Estimates for ideal, clean interfaces

Task: estimate the estimated r²SCAN+rVV10 result for CoPt(100) deposited on MgO(100) (remark: this method failed a lab check: work of separation).
Answer: work of separation 1.07 J/m²

Q: What does estimated r²SCAN+rVV10 give for P4/mbm Nb3Si2(110) on Fm-3m YB12(111)?
A: The work of separation is 5.13 J/m².

Task: estimate the estimated r²SCAN+rVV10 result for HfMo$_{2}$(111) deposited on TbMg(110).
Answer: work of separation 3.06 J/m²

Task: estimate the estimated r²SCAN+rVV10 result for P63/m Ti3Se4(10-10) on I4/m Nb5Te4(100).
Answer: work of separation 1.23 J/m²

Q: What does estimated r²SCAN+rVV10 give for Hf$_{3}$AlN(010) deposited on Sc$_{2}$C(0001)?
A: The work of separation is 2.87 J/m².

Q: What does estimated r²SCAN+rVV10 give for P21/c Ba2Bi2O5(10-1) on Pnma BaBr2(001)?
A: The work of separation is 0.49 J/m².

Task: estimate the estimated r²SCAN+rVV10 result for RuO$_{2}$(100) deposited on InGaSb$_{2}$(100) [zincblende (110)] (remark: this method failed a lab check: work of separation).
Answer: work of separation 1.31 J/m²

Q: What does estimated r²SCAN+rVV10 give for SrSn(010) deposited on W$_{2}$C(010)?
A: The work of separation is 2.26 J/m².

Task: estimate the estimated r²SCAN+rVV10 result for F-43m TiPtGe(100) on Pbcm CaNb2O4(100).
Answer: work of separation 1.72 J/m²

Q: What does estimated r²SCAN+rVV10 give for V$_{3}$Sb(110) deposited on Re(0001)?
A: The work of separation is 5.6 J/m².

Q: What does estimated r²SCAN+rVV10 give for I4/mmm Mn2Au(001) on Im-3m Cs(100)?
A: The work of separation is 0.87 J/m².

Q: What does estimated r²SCAN+rVV10 give for Ag$_{2}$SiS$_{3}$(10-1) deposited on BAs(111)A?
A: The work of separation is 0.81 J/m².

Q: What does estimated r²SCAN+rVV10 give for LaZn(110) deposited on ZnSiO$_{3}$(100) (remark: this method failed a lab check: work of separation)?
A: The work of separation is 2.67 J/m².

Q: What does estimated r²SCAN+rVV10 give for P63/mmc Tc(10-10) on Pnma ZrGe(110)?
A: The work of separation is 3.67 J/m².

Task: estimate the estimated r²SCAN+rVV10 result for Pm-3m YbIn(110) on P63mc GaN(11-20) (remark: this method failed a lab check: work of separation).
Answer: work of separation 1.7 J/m²

Q: What does estimated r²SCAN+rVV10 give for Mg$_{2}$Ge(111) deposited on KCuO$_{2}$(010)?
A: The work of separation is 0.83 J/m².

Task: estimate the estimated r²SCAN+rVV10 result for P-3m1 SrMg2N2(0001) on Fddd Sc2S3(001).
Answer: work of separation 1.17 J/m²

Task: estimate the estimated r²SCAN+rVV10 result for HfH$_{2}$(112) deposited on RuO$_{2}$(110).
Answer: work of separation 3.93 J/m²

Task: estimate the estimated r²SCAN+rVV10 result for Cmc21 BaMgF4(010) on R-3c AlF3(10-14).
Answer: work of separation 0.88 J/m²

Task: estimate the estimated r²SCAN+rVV10 result for Cd(0001) on a Ta-ended TaN(0001) (ε-TaN type) substrate (remark: this method has passed no lab check, and failed one on pairs that react).
Answer: work of separation 3.39 J/m²

Task: estimate the estimated r²SCAN+rVV10 result for Cmcm YSi(010) on F-43m TiNiSn(110) (remark: this method failed a lab check: work of separation).
Answer: work of separation 2.54 J/m²

Task: estimate the estimated r²SCAN+rVV10 result for Co$_{2}$MnGa(100) deposited on BiCuS$_{2}$(001) (remark: this method failed a lab check: work of separation).
Answer: work of separation 2.05 J/m²

Task: estimate the estimated r²SCAN+rVV10 result for MoGe$_{2}$(101) deposited on Ni$_{2}$Si(100).
Answer: work of separation 3.45 J/m²

Q: What does estimated r²SCAN+rVV10 give for Ru(0001) on a rock salt-type ZrN(110) substrate (remark: this method has passed no lab check, and failed one on pairs that react)?
A: The work of separation is 3.89 J/m².